# Machine-learning estimates for known or invented materials (not calculations)

ML-r²SCAN predicts that the (103) surface of Ba2HCl2F (P4/nmm) has a surface energy of 0.38 J/m^2.
ML-r²SCAN+U and HSE06 predicts that CsKBa5Nb8O26 (No. 44) has an ε_∞ of 4.27.